formula, functional, remark, interfacial work of separation [J m-2]
CoAl(110)/LaOCl(001), ML-r2SCAN+rVV10, this method failed a lab check, 0.4